compound	symmetry	case	functional	heat capacity weighted anharmonic linewidth percent of frequency
AlK3O3	#12	at 300 K	ML-r²SCAN	5.39
ordered Sr0.2Ca0.8Se	#12	at 300 K	ML-r²SCAN	0.83
As2O7SrZn	#14	at 300 K	ML-r2SCAN+U	2.46
ordered Mg0.5Zn0.5Cu3H6I2O6	#62	at 300 K	ML-r²SCAN	4.50
Ag3GaIn2Mn6O12	#11	at 300 K	ML-r²SCAN	2.74
BeMnSe4Zr	#6	at 300 K	ML-r²SCAN	2.91
sodium thioarsenate (Na3AsS4)	#217	at 300 K	ML-r²SCAN	7.85
O6SnSr3	#14	at 300 K	ML-r²SCAN	4.57
ordered BaTe0.5Se0.5	#166	at 300 K	ML-r2SCAN+rVV10	1.04
KAlSiS4	I-4	at 300 K	ML-r2SCAN+rVV10	3.77
CsF6FeNi	#163	at 300 K	ML-r2SCAN+U	4.10
CaCu2O3	#2	at 300 K	ML-r²SCAN	2.56